These calculated values have been blurred a little, so none is exact

## α-Al2O3, Ge at a site normally held by Al paired with one Y atom in place of a host Al atom at nearest-neighbour distance
approximate HSE06 results
association energy for Ge_Al(+1) + Y_Al(0) → Ge_Al–Y_Al(+1): 0.2 eV

## wurtzite AlN, substitutional Hf on the Al site next to one Si atom in place of a host Al atom
approximate HSE06 results
energy lowering upon pairing, Hf_Al(0) + Si_Al(+1) → Hf_Al–Si_Al(+1): 0.15 eV

## HfO2 (space group P21/c), interstitial La atom in charge state +3, monoclinic
approximate HSE06 results
remark: In r2SCAN a form with the displaced host atom further from the guest, or the host further rearranged, lies up to 0.1 eV below the lowest compact form
kinetic barrier to long-range diffusion (along [1 1 0]): 2.35 eV

## rutile GeO2 (space group P42/mnm), vacancy of Ge next to a vacancy of O
approximate HSE06 results
remark: v_Ge–v_O can rearrange into a lower defect; v_Ge(-4) may not be converged; v_Ge can rearrange into a lower defect
binding energy of the -2 complex: 4.35 eV

## 4H-SiC, one F atom in an interstitial position and one Mg atom in place of a host Si atom on neighbouring sites
approximate HSE06 results
binding energy at E_F = the conduction band's bottom: -0.49 eV

## HfZrO4 (space group Pc), F occupying one O site paired with the Si-on-Hf substitution at nearest-neighbour distance, an ordered alloy
approximate HSE06 results
remark: some electrons of F_O–Si_Hf(-5) may be the host's own; F_O–Si_Hf(-5) may not be converged; some electrons of Si_Hf(-2) may be the host's own
defect-pair binding energy for F_O(-1) + Si_Hf(-2) + 2 e⁻ → F_O–Si_Hf(-5): 1.27 eV

## diamond cubic Si (space group Fd-3m), Al_Si-Bi_Si pair
approximate HSE06 results
binding energy with pair and constituents neutral: 2.02 eV

## wurtzite GaN, first-neighbour pair formed by an extra H atom between lattice sites and a single Zn atom replacing Ga
approximate HSE06 results
binding energy, neutral complex from neutral partners: 3.77 eV

## hexagonal La2O3, complex of substitutional F on the O sublattice and N in place of one O atom
approximate HSE06 results
remark: the host may rearrange around F_O–N_O(+6); F_O–N_O(+6) may not be converged; the host may rearrange around N_O(+5); N_O(+5) may not be converged
energy released by the reaction F_O(+1) + N_O(+5) → F_O–N_O(+6): -0.37 eV